The numbers that follow are not calculations or measurements: all are machine-learned estimates of what the specified method would give. Some random noise has been added.

For the E_bind (neutral defects, positive if bound) of a boron atom occupying a gallium lattice site adjacent to manganese in an interstitial position in Ga1 In1 O4 Zn1 (P2/m, ordered mixed crystal), ML-predicted HSE yields about 1.78 eV.
Density functional theory with ML-predicted HSE puts the E_b (positive if bound) for neutral defects for the Sc-O pair (Sc_Ga–O_As) in zinc-blende GaAs (#216) at 1.82 eV.
This section concerns bismuth substituting for fluorine paired with boron substituting for calcium in fluorite CaF₂, whose binding energy (positive if they attract) (between neutral defects) in ML-predicted HSE is 6.81 eV.
Based on ML-predicted HSE, the E_bind (> 0 is attractive) for neutral defects for a Bi dopant on a Ce site complexed with a Mo dopant on a Ce site in ceria (CeO2) (Fm-3m, cubic) is estimated at about 0.90 eV.
Within the ML-predicted HSE approximation, the binding energy (drop in energy from two distant neutral defects to one neutral pair) for a pair of adjacent defects in 1L WS2 comprising Fe on the W sublattice and one Ru atom in place of a host W atom takes the value about 1.37 eV.
Within ML-predicted HSE, the pair binding energy (isolated defects minus complex) for neutral defects for the magnesium–carbon complex (Mg_Si–C_i) in 4H-SiC comes to about 1.3 eV.
Checked the ML-predicted HSE neutral binding energy (referenced to the two isolated neutral defects, positive if pairing is favoured) for the Sc adatom directly beside a single vanadium adatom in 1L MoS2 and got about 1.5 eV.
Result for a complex of a Br-for-O substitution and an interstitial Ni atom in rhombohedral lanthanum aluminate (R3̄c), ML-predicted HSE level, E_b for neutral pair from neutral constituents (positive = bound): 0.0 eV.
With ML-predicted HSE, the binding energy (neutral pair from neutral constituents, > 0 is attractive) for a platinum–cobalt defect pair (Ptᵢ–Co_Si) in ZrSiO₄ (zirconium silicate) (I4₁/amd) is 5.07 eV.
Note on C on Si's site next to interstitial Fe in ZrSiO4 (I41/amd): binding energy Eb (neutral pair from neutral constituents, energy released on pairing) with ML-predicted HSE is about 1.8 eV.
According to ML-predicted HSE, the binding energy (positive if they attract) (between neutral defects) for an Al substitutional neighboring a N interstitial defect in carbon (Fd-3m) equals 2.61 eV.
The value we adopt for the ML-predicted HSE binding energy (positive if they attract) (between neutral defects) of interstitial F next to interstitial Ti in hexagonal La2O3 (P-3m1) is about 4.18 eV.
Our ML-predicted HSE estimate of the pairing energy (neutral pair from neutral constituents, energy cost of separating the pair) for the B(Si)–Br(N) center in beta-Si3N4 is 6.7 eV.
In ML-predicted HSE, the E$_{b}$ for neutral pair from neutral constituents (positive if bound) associated with a pair made of substitutional hydrogen on the oxygen site and substitutional bismuth on the oxygen site (H$_\text{O}$–Bi$_\text{O}$) in cubic MgO (#225) is about 1.54 eV.
The binding energy of the complex for neutral pair from neutral constituents (energy released on pairing) obtained with ML-predicted HSE for an interstitial Pt atom complexed with a Cl-for-O substitution in bixbyite In₂O₃ (Ia-3, #206) is 0.22 eV.
